Estimated by a model fitted to DFT

Compound	Symmetry	Case	Method	Result
anatase TiO2	-	N_O substitutional defect in the first coordination shell of Si substituting for Ti	estimated HSE06	fixed-charge binding energy (q = -1) 0.11 eV
polar orthorhombic HfO2	-	complex of interstitial Ni and a single B atom replacing Hf at nearest-neighbour separation	ML-estimated HSE06	binding energy for B_Hf(-1) + Ni_i(+2) → B_Hf–Ni_i(+1) 2.07 eV
diamond cubic Si	-	selenium in place of one silicon atom next to a cobalt atom at an interstitial site	estimated HSE06	neutral complex dissociation energy 0.63 eV
α-Al2O3	-	nearest-neighbour pair of Cr at an interstitial site and the Na_Al substitutional defect	surrogate HSE06	binding energy of the pair in charge state 0 2.41 eV
h-BN	-	nearest-neighbor pair of a H interstitial and a Re_B substitution	ML-estimated HSE06	binding energy (positive if they attract) (Re_B(0) + H_i(-1) → Re_B–H_i(-1)) 1.65 eV
zinc-blende GaAs	-	Be on Ga's site next to Na on Ga's site	ML-predicted HSE06	Fermi-level-dependent binding energy at the conduction band's bottom -0.48 eV
2H-MoS2	P63/mmc	potassium atom at an interstitial site beside bromine at a sulfur site	estimated HSE06	binding energy of the pair in charge state +2 -0.41 eV
rutile SnO2	-	Se on O's site next to Ta on Sn's site	ML-predicted HSE06	energy released by the reaction Se_O(+2) + Ta_Sn(+1) → Se_O–Ta_Sn(+3) -0.53 eV
rhombohedral LaAlO3	-	Si on the Al site paired with a Fe interstitial	surrogate HSE06	binding energy with pair and constituents neutral 0.2 eV
4H-carborundum	-	interstitial vanadium atom neighboring a sulfur dopant on a carbon site	surrogate HSE	pair binding energy (> 0 is attractive) for neutral pair from neutral constituents 1.31 eV
α-quartz SiO2	-	vacancy left by a missing Si atom and a single Fe atom replacing Si side by side	surrogate HSE06	energy released by the reaction Fe_Si(0) + v_Si(0) → Fe_Si–v_Si(0) 1.69 eV
Hf0.5Zr0.5O2 in hafnia's polar orthorhombic form, with Hf and Zr in alternate (001) planes	-	interstitial Mn atom directly beside W substituting for Zr	ML-HSE06	binding energy (positive if they attract) (between neutral defects) 0.71 eV
hexagonal La2O3	P-3m1	Ca on La's site next to Sr on La's site	estimated HSE06	neutral complex dissociation energy 0.66 eV
zinc-blende InP	-	Ga on the P sublattice adjacent to one Te atom in place of a host P atom	ML-estimated HSE06	association energy for Ga_P(-1) + Te_P(+1) → Ga_P–Te_P(0) 0.35 eV
wurtzite AlN	-	1NN complex of substitutional Ca on the Al site with one In atom in place of a host Al atom	estimated HSE06	energy released by the reaction Ca_Al(+1) + In_Al(0) → Ca_Al–In_Al(+1) -0.02 eV
zinc-blende SiGe	F-43m	first-neighbour pair formed by an extra F atom between lattice sites and interstitial Be, an ordered alloy	ML-predicted HSE06	binding energy (positive if they attract) (Be_i(+2) + F_i(-1) → Be_i–F_i(+1)) 1.22 eV
β-Si3N4	-	Si at a N site next to Sn in place of one Si atom	ML-HSE06	binding energy (positive if they attract) (between neutral defects) 1.7 eV
litharge-type SnO	-	Cu interstitial beside an O vacancy	ML-HSE06	binding energy evaluated at mid-gap 0.82 eV
wurtzite GaN	-	Ag_Ga substitutional defect adjacent to In occupying one Ga site	ML-estimated HSE06	stabilization energy of the pair in Ag_Ga(+1) + In_Ga(0) → Ag_Ga–In_Ga(+1) -0.02 eV
zinc-blende CdTe	-	single Ge atom replacing Cd in the first coordination shell of Na at a site normally held by Cd	ML-HSE06	binding energy for E_F pinned at the conduction band's bottom 0.16 eV
beta-Ga2O3	C2/m	substitutional Cd on the Ga sublattice next to a H_i interstitial	ML-predicted HSE06	binding energy of the pair in charge state +1 0.34 eV
zinc-blende AlAs	F-43m	interstitial Cr next to interstitial K	ML-HSE06	energy lowering upon pairing, Cr_i(+2) + K_i(+1) → Cr_i–K_i(+3) -0.5 eV
rock-salt MgO	-	S in place of one O atom next to a missing O atom	ML-predicted HSE06	binding energy (positive if they attract) (S_O(0) + v_O(+2) → S_O–v_O(+2)) 0.65 eV
germanium	-	complex of a beryllium atom at an interstitial site and a F_i interstitial	ML-predicted HSE06	binding energy (positive if they attract) (Fermi level at the conduction band's bottom) 0.47 eV